| formula | symmetry | theory | remark | result |
|---|---|---|---|---|
| amorphous In69Sn15Ti10Si6 oxide | - | ML-r2SCAN+rVV10 | a learned potential made the glass | gravimetric density 6.34 g/cm3 |
| hexagonal Li₁₄Os₃Al₁₅ | P6₃/mmc, No. 194 | ML-r2SCAN | - | formation energy per atom -0.29 eV/atom |